amorphous gallium-antimony-tellurium (8 at.% Ga, 5 at.% Sb and 87 at.% Te)
functional: ML-r2SCAN+rVV10
remark: a learned potential made the glass
modulus of elasticity: 20.2 GPa

amorphous germanium-selenium-sulfur (36 at.% Ge, 57 at.% Se and 7 at.% S)
functional: ML-r2SCAN+D3
remark: a learned potential made the glass
formation energy per atom: -0.18 eV/atom

Ba2UNpO6 [P-1]
functional: ML-r2SCAN+U
average electron effective mass: 1.45 m0

amorphous Nb54Si33Ti13 oxide
functional: ML-DFT-r2SCAN
remark: a learned potential made the glass
ε(0): 13.6

FrK2Rb2Br5 [#156]
functional: ML-r2SCAN+rVV10
hole mass: 4.7 m0

Y2O2S [#194], O on the S site, optimal growth conditions for forming the defect
functional: ML-r2SCAN with HSE06 band edges
remark: further charges may be stable
formation energy with the Fermi level at midgap: 1.16 eV

β-AlIn0.5Ga0.5O3/β-Al1.5Ga0.5O3 interface, (001) orientation, at the in-plane lattice constant of β-Ga2O3
functional: an ML model of a dielectric-dependent hybrid + spin-orbit coupling
remark: this method failed a lab check
ΔEc (β-Al1.5Ga0.5O3 relative to β-AlIn0.5Ga0.5O3): 1.12 eV

LaInO3/KTa0.5Nb0.5O3 on PrScO3(001)
functional: an ML model of a dielectric-dependent hybrid + spin-orbit coupling
remark: this method failed a lab check
ΔEc (KTa0.5Nb0.5O3 relative to LaInO3): -1.80 eV

Fe9Al7O24 [P1]
functional: ML-DFT-HSE06
high-frequency dielectric constant: 4.30

amorphous gallium-germanium-selenium-sulfur (20 at.% Ga, 42 at.% Ge, 30 at.% Se and 8 at.% S)
functional: an ML model of a learned potential
ρ_mass: 4.63 g/cm3

SrCuB [#129]
functional: ML-r2SCAN+rVV10
formation energy: -0.05 eV/atom

GaSb/In0.5625Ga0.4375As0.875Sb0.125 on In0.8125Al0.1875As(001)
functional: ML-HSE06 + spin-orbit coupling
remark: this method failed a lab check
ΔEc (In0.5625Ga0.4375As0.875Sb0.125 relative to GaSb): -0.87 eV